compound	symmetry	system	functional	work function φ [eV]
trigonal NiAu2As2	P-3m1	(10-11) face	ML-r2SCAN meta-GGA	4.91